Estimated by a model fitted to DFT

surrogate r2SCAN+rVV10 predicts that the Cmcm Zr3AlN (001)/Pnma SrZrO3 (001) interface (remark: this method failed a lab check: work of separation) has a separation work of 2 J m-2. surrogate r2SCAN+rVV10 predicts that the Pmc21 AlInN2 (010) [wurtzite (10-10)]/Fmmm Rb2P3 (111) interface has a separation work of 0.74 J m-2. surrogate r2SCAN+rVV10 gives Pnma SrNbO3(100) on I41/amd WB(001) a separation work of 2.45 J m-2. surrogate r2SCAN+rVV10 predicts that Fm-3m Yb(111) on P-6m2 MoP(0001) has a separation work of 3.01 J m-2. surrogate r2SCAN+rVV10 gives the F-43m AlSb (110)/R3m KNO3 (11-20) interface a separation work of 0.9 J m-2. surrogate r2SCAN+rVV10 predicts that the P2/c ZnWO4 (010)/Pnma PbCl2 (001) interface has a separation work of 0.4 J m-2. surrogate r2SCAN+rVV10 gives the rock salt-type NaF (110)–Cd (0001) interface (remark: this method failed a lab check: a work of adhesion's change between two substrates) an ideal work of separation (W_sep) of 0.45 J m-2. surrogate r2SCAN+rVV10 gives Rh(111) on MoC(10−11) (tungsten carbide structure) (remark: this method has passed no lab check, and failed one on pairs that react) an ideal work of separation (W_sep) of 4.59 J m-2. surrogate r2SCAN+rVV10 gives the P63/mmc Lu (0001)/Pm-3m AuZn (100) interface a separation work of 3.67 J m-2. surrogate r2SCAN+rVV10 gives the I41/amd YSi2 (001)/Fd-3m NdPt2 (100) interface a separation work of 3.56 J m-2. surrogate r2SCAN+rVV10 predicts that Im-3m Ra(110) on Pbcn V2C(110) has a separation work of 2.05 J m-2. surrogate r2SCAN+rVV10 predicts that the Pnma CuSbS2 (001)/Pm-3m SrZrO3 (100) interface has a separation work of 0.71 J m-2. surrogate r2SCAN+rVV10 predicts that the I4/m Ba2CaWO6 (110)/Fm-3m LiF (100) interface has a separation work of 0.62 J m-2. surrogate r2SCAN+rVV10 predicts that P6/mmm BaAg5(0001) on R-3c Ga2O3(0001) (remark: this method failed a lab check: work of separation) has a separation work of 1.73 J m-2. surrogate r2SCAN+rVV10 predicts that the Fm-3m TiN (100)/Fdd2 Sr3P4 (100) interface (remark: this method failed a lab check: work of separation) has a separation work of 0.78 J m-2. surrogate r2SCAN+rVV10 predicts that the P63/mcm Sc5Si3 (10-10)/Fm-3m Au (110) interface has a separation work of 3.51 J m-2. surrogate r2SCAN+rVV10 gives the R-3m PdCoO2 (0001)/Pnma CaSc2O4 (001) interface (remark: this method failed a lab check: work of separation) a separation work of 2.04 J m-2. surrogate r2SCAN+rVV10 predicts that the Fm-3m Co2FeSi (111)/P213 PtAl (111) interface has a separation work of 4.49 J m-2. surrogate r2SCAN+rVV10 gives P-6m2 WC(10-10) on P213 CoSi(110) a separation work of 3.38 J m-2. surrogate r2SCAN+rVV10 gives the Fm-3m NbN (100)/Fm-3m Cs2SnCl6 (100) interface (remark: this method failed a lab check: work of separation) a separation work of 0.36 J m-2. surrogate r2SCAN+rVV10 predicts that the I-42m Cu2CdGeTe4 (110)/R-3m KSmS2 (10-14) interface has a separation work of 0.47 J m-2. surrogate r2SCAN+rVV10 gives the Pnma NiGe (101)/Fm-3m Pt (111) interface a separation work of 3.74 J m-2. surrogate r2SCAN+rVV10 predicts that R-3m CuRhO2(01-12) on I4/mcm RbN3(001) has a separation work of 0.95 J m-2. surrogate r2SCAN+rVV10 predicts that the Pnma LaFeO3 (100)/F-43m AlP (110) interface has a separation work of 2.01 J m-2.